formula & symmetry & method & highest polar longitudinal frequency [cm-1] \\
\hline
Na3Ir(NO2)6 & R-3m & ML-DFT (r2SCAN) & 1548 \\
Ag2BeGeTe4 & I-4 & ML-r2SCAN+rVV10 and r2SCAN & 434 \\
AgMg2AlS4 & I-42m & ML-r2SCAN+rVV10 and r2SCAN & 493 \\
LiMg4B3N6 & Im-3m & ML-DFT (r2SCAN) & 1912 \\
sodium magnesium aluminum fluoride (Na2MgAlF7) & Imma & ML-DFT (r2SCAN) & 731 \\
copper palladium oxide (CuPdO2) & Pmna & ML-r2SCAN and HSE06 & 668 \\
radium strontium sulfide (RaSrS2) & R-3m & ML-r2SCAN+rVV10 and r2SCAN & 266 \\
Sm3VO7 & P212121 & ML-r2SCAN and HSE06 & 844 \\
Rb2LiAlF6 & Cmcm & ML-r2SCAN+U and HSE06 & 683 \\
KCdHCl2 & P1 & ML-r2SCAN+U+rVV10 and PBEsol+U & 1578 \\
Al2AsPO6 & R-3 & ML-r2SCAN+rVV10 and r2SCAN & 1101 \\
K2Pt3S2O2 & R-3 & ML-r2SCAN+rVV10 and r2SCAN & 701 \\
Y7ScMo8N24 & R3c & ML-DFT (r2SCAN) & 856 \\
LaCu3Si2O10 & C2/c & ML-DFT (r2SCAN) & 1009 \\
Ba2CuTeO6 & I4/mmm & ML-r2SCAN and HSE06 & 717 \\
calcium lanthanum niobium nitride (Ca2LaNbN4) & Pmn2_1 & ML-DFT (r2SCAN) & 788 \\
manganese tin chloride (MnSnCl4) & P-1 & ML-r2SCAN+U and HSE06 & 285 \\
calcium bismuth nickel oxide (CaBi2NiO5) & Immm & ML-r2SCAN+U and HSE06 & 651 \\
Cu3TaTe2Se2 & Cmm2 & ML-r2SCAN+rVV10 and r2SCAN & 280 \\
actinium hafnium nitride (Ac3HfN7) & C222_1 & ML-r2SCAN+U and HSE06 & 1203 \\
Cr2Ga2Si3WO16 & P2/c & ML-r2SCAN+U and HSE06 & 1099 \\
Rb2Pt3S4 & Fmmm & ML-r2SCAN+rVV10 and r2SCAN & 349 \\
barium calcium selenide (Ba5CaSe6) & C2/m & ML-r2SCAN and r2SCAN+rVV10 & 197 \\
LaDyO2Cl2 & P4mm & ML-r2SCAN and r2SCAN+rVV10 & 568 \\